# Neural-network predictions for materials that may not exist

According to ML-DFT-r2SCAN, a largely disordered CrLu gate electrode on a-ZrO2, with 4.5 interfacial O atoms per nm² (remark: a learned potential made the glass; this method failed a lab check) has an effective workfunction Φ_eff of 3.44 eV.
According to ML-DFT-r2SCAN, a NiSc gate electrode on a-HfO2, with 2 interfacial O atoms per nm² (remark: a learned potential made the glass; this method failed a lab check) has an effective workfunction Φ_eff of 3.50 eV.
At the ML-DFT-r2SCAN level, a PtSi gate electrode on a-HfO2 (remark: a learned potential made the glass; this method failed a lab check) shows an effective workfunction Φ_eff of 4.15 eV.
According to ML-DFT-r2SCAN, a largely disordered TiTl gate electrode on a-HfSiO4, with 4.5 interfacial O atoms per nm² (remark: a learned potential made the glass; this method failed a lab check) has an effective workfunction Φ_eff of 4.20 eV.